Estimates, from a fitted model

ML-estimated elastic stiffness constant C11 [GPa]
Ta0.83Mn2.17, 246
BaTlF3, 64
B2GeMo5, 460
GdCo2Cu3, 177
Cr0.61Mo0.39, 408
CuFe0.9736Zn0.0264O2, 207
CaHoH5, 132
VSi, 324
Sm3LuTiO8, 262
CeRh4Bi12, 111
strontium nitride (Ia-3), 96
Mn2.43Fe0.47Ca0.108Sr0.012Al1.98Si3O12, 307
Ce0.2Nd0.8O1.85, 251
Ti0.6Mn2.4, 178
Ta4Mo5, 388
YCo3As7O16, 89
potassium trifluoroberyllate, 49.6
Nd9Ti6GaO27, 280